a-Si0.6Ba0.4O1.6/4H-SiC heterojunction by ML-r2SCAN with hybrid band edges (remark: a learned potential made the glass; this method failed a lab check) => conduction-band offset ΔEc (Si0.6Ba0.4O1.6 relative to 4H-SiC) 1.75 eV
a-Lu2Zr2O7/Si heterojunction by ML-r2SCAN with hybrid band edges (remark: a learned potential made the glass; this method failed a lab check) => conduction-band offset ΔEc (Lu2Zr2O7 relative to Si) 1.55 eV
amorphous Al0.7B0.3O0.6N0.6 on GaAs by ML-r2SCAN with hybrid band edges (remark: a learned potential made the glass; this method failed a lab check) => conduction-band offset ΔEc (Al0.7B0.3O0.6N0.6 relative to GaAs) 2.22 eV
a-SrMgO2/GaN heterojunction by ML-r2SCAN with hybrid band edges (remark: a learned potential made the glass; this method failed a lab check) => conduction-band offset ΔEc (SrMgO2 relative to GaN) 1.17 eV
a-Sc0.7La0.3O1.5/GaN heterojunction by ML-r2SCAN with hybrid band edges (remark: a learned potential made the glass; this method failed a lab check) => conduction-band offset ΔEc (Sc0.7La0.3O1.5 relative to GaN) 1.73 eV
a-B0.6Ta0.4O1.9/Ge heterojunction by ML-r2SCAN with hybrid band edges (remark: a learned potential made the glass; this method failed a lab check) => conduction-band offset ΔEc (B0.6Ta0.4O1.9 relative to Ge) 2.13 eV
a-Tb0.6Nb0.4O1.9/4H-SiC heterojunction by ML-r2SCAN with hybrid band edges (remark: a learned potential made the glass; this method failed a lab check; 4f levels left out) => conduction-band offset ΔEc (Tb0.6Nb0.4O1.9 relative to 4H-SiC) -0.19 eV
a-P0.9Zr0.1O2.45/SiGe heterojunction by ML-r2SCAN with hybrid band edges (remark: a learned potential made the glass; this method failed a lab check) => conduction-band offset ΔEc (P0.9Zr0.1O2.45 relative to SiGe) 3.87 eV
a-Al0.9Sc0.1O0.6N0.6/GaN heterojunction by ML-r2SCAN with hybrid band edges (remark: a learned potential made the glass; this method failed a lab check) => conduction-band offset ΔEc (Al0.9Sc0.1O0.6N0.6 relative to GaN) 1.58 eV
a-Hf0.7Ti0.3O2/Si heterojunction by ML-r2SCAN with hybrid band edges, after melting in r2SCAN (remark: this method failed a lab check) => conduction-band offset ΔEc (Hf0.7Ti0.3O2 relative to Si) 0.80 eV
amorphous Hf0.7Er0.3O1.85 on GaN by ML-r2SCAN with hybrid band edges (remark: a learned potential made the glass; this method failed a lab check; 4f levels left out) => conduction-band offset ΔEc (Hf0.7Er0.3O1.85 relative to GaN) 1.79 eV
a-Ge0.6Ga0.4O1.8/GaN heterojunction by ML-r2SCAN with hybrid band edges (remark: a learned potential made the glass; this method failed a lab check) => conduction-band offset ΔEc (Ge0.6Ga0.4O1.8 relative to GaN) 0.82 eV